Properties predicted by machine learning for materials that may not exist (not calculations).

KCuZrF$_{7}$ in Cmcm
functional: ML-r2SCAN+U
formation enthalpy: -3.27 eV per atom